Estimates from a network trained on simulations (not first-principles results).

| Compound | Space group | Case | Method | Remark | Result |
|---|---|---|---|---|---|
| trigonal AsBa2BiIn | P3m1, no. 156 | - | ML-r2SCAN+rVV10 | - | E_form -0.97 eV per atom |
| rhombohedral BiCa2I | R-3m, no. 166 | H_i | an ML model of the study of a defect (r2SCAN+rVV10, against HSE06's band edges) | further charges may be stable | ΔEf of the defect at midgap under optimal growth conditions for its formation 1.06 eV |
| tetragonal B2Hf2NbRu5 | P4/mbm, no. 127 | - | ML-DFT-r2SCAN | - | estimated energy gap 0.00 eV |
| trigonal CaF6Zn2(2-1-12) | P-31m, no. 162 | - | ML-DFT-r2SCAN | - | surface energy σ 0.62 J/m2 |
| tetragonal Ge8La7MgTh3(112) | P-4m2, no. 115 | - | ML-DFT-PBEsol | - | work function Φ 3.15 eV |
| trigonal C3Ta5V | P31m, no. 157 | - | ML-DFT-r2SCAN | - | E_form -0.61 eV per atom |
| trigonal AgCdNaS2 | P3m1, no. 156 | - | ML-DFT-r2SCAN | - | E_form -0.76 eV per atom |
| amorphous As-Nb (27 at.% Nb, balance As) | - | - | ML-r2SCAN with HSE06's shift | a learned potential made the glass; this method failed a lab check | estimated Tauc bandgap Eg 1.80 eV |
| rhombohedral B6As (boron subarsenide) | R-3m, no. 166 | Sn_As | ML-DFT-HSE06 | further charges may be stable | (0/−1) level relative to the valence band maximum 1.13 eV |
| cubic AlAs(110) with a trigonal CaZn2P2(10-11) overlayer | - | - | ML-r2SCAN+rVV10 with HSE06 band edges | - | hole barrier from the film into the substrate 0.64 eV |
| PdTi7Si16O48 | P1 | - | ML-DFT-HSE06 | - | estimated energy gap 2.85 eV |
| amorphous Ti-Nb-O (cation ratio Ti:Nb = 78:22) | - | - | ML-DFT-r2SCAN | a learned potential made the glass | static dielectric constant ε0 30.9 |
| GaAl3P4 | P-43m | Al migration by the interstitial mechanism, charge: 3, path: the easiest | ML-HSE06 on a learned potential's paths | - | diffusion energy barrier 1.45 eV |
| orthorhombic BaTi4O9 (BT4) | Pmmn, no. 59 | Cl_O | ML-DFT-HSE06 | further charges may be stable | (+1/0) level relative to the valence band maximum 3.81 eV |
| orthorhombic Ge2Sc2Se12ThY2Zr | Pnnm, no. 58 | - | ML-r2SCAN+rVV10 | - | effective mass (holes) 0.92 m0 |
| hexagonal Ag (metallic silver) | P63/mmc, no. 194 | dilute solid solution of tin | ML-DFT-r2SCAN | - | ΔH_sol (elemental solute reference) 0.04 eV |